Machine-learning estimates, not calculations

formula	theory	remark	work of separation [J/m²]
trigonal Sb₂Te (0001)/cubic Nb₃Sn (100) interface	estimated r2SCAN+rVV10	-	2.2
monoclinic Zn₂V₂O₇ (110)/β-Mg₂V₂O₇ (010) interface	estimated r2SCAN+rVV10	-	1.07
orthorhombic Ta₃S₂ (010)/L12 NbRh₃ (110) interface	estimated r2SCAN+rVV10	-	1.9
orthorhombic FeB (110)/cubic Li₂Se (110) interface	estimated r2SCAN+rVV10	this method failed a lab check: work of separation	1.13
tetragonal MgF₂ (100)/SiC (100) (F-43m) interface	estimated r2SCAN+rVV10	-	0.77
L10 NbIr (101)/orthorhombic ScAlO₃ (100) interface	estimated r2SCAN+rVV10	this method failed a lab check: work of separation	2.31
hexagonal Sr (0001)/trigonal SrGeTeO₆ (11-22) interface	estimated r2SCAN+rVV10	this method failed a lab check: work of separation	2.52
hexagonal Ru₇B₃ (10-10)/orthorhombic V₆Si₅ (010) interface	estimated r2SCAN+rVV10	-	5.56
tetragonal Hf₅Te₄ (110)/chalcopyrite AgInTe₂ (110) interface	estimated r2SCAN+rVV10	this method failed a lab check: work of separation	0.7
I-42d ZnSnAs2(100) on F-43m VFeSb(100)	estimated r2SCAN+rVV10	-	2.45
Cmcm ScSi(001) on I4/m Zr5Te4(110)	estimated r2SCAN+rVV10	-	1.28
tetragonal Ti₂N (111)/rhombohedral TlSbTe₂ (10-14) interface	estimated r2SCAN+rVV10	this method failed a lab check: work of separation	2.61
tetragonal Mo₅Si₃ (110)/hcp Lu (0001) interface	estimated r2SCAN+rVV10	-	3.66
orthorhombic Ir₂Si (001)/rhombohedral CaCN₂ (11-20) interface	estimated r2SCAN+rVV10	this method failed a lab check: work of separation	1.06
Fm-3m CaS(100) on I4/mmm SnF4(001)	estimated r2SCAN+rVV10	-	0.56
face-centered cubic Ag (100)/fcc Pd (110) interface	estimated r2SCAN+rVV10	-	2.74
tetragonal AgInSe₂ (101)/cubic CuI (110) interface	estimated r2SCAN+rVV10	-	0.26
NaCl-type LuN (100)/cubic SrO (100) interface	estimated r2SCAN+rVV10	-	0.55
cubic ScSb (100)/D03 Fe₃Si (111) interface	estimated r2SCAN+rVV10	-	2.04
perovskite KMgH₃ (100)/tetragonal AgLaOS (001) interface	estimated r2SCAN+rVV10	-	1.03
interface between AgMg (110) and Mo-terminated Mo₂B (001) (CuAl2 structure)	estimated r2SCAN+rVV10	this method has passed no lab check, and failed one on pairs that react	3
L12 CuAu₃ (110)/cubic Li₃Sb (110) interface	estimated r2SCAN+rVV10	this method failed a lab check: work of separation	1.76
R-3m LiPb(10-11) on R-3c GaF3(10-14)	estimated r2SCAN+rVV10	this method failed a lab check: work of separation	1.93
tetragonal ZrS (001)/tetragonal ZrAl₃ (001) interface	estimated r2SCAN+rVV10	-	1.02